Approximate values from a learned model (not simulated directly).

rhombohedral Na$_{2}$BaHgBr$_{6}$ (R3) was studied in ML-r2SCAN+rVV10 shifted to the HSE06 gap, where its refractive index at 589 nm (along c) equals 1.9.